Compound; Space group; Functional; Result
monoclinic CsIn3AgAs3Au2Se5; C2/m; ML-r²SCAN+rVV10; mh* 0.6 mₑ
Ru(0001) deposited on SiO2(110) (rutile structure); -; ML-r²SCAN+rVV10 with HSE06 band edges; n-type Schottky barrier 3.8 eV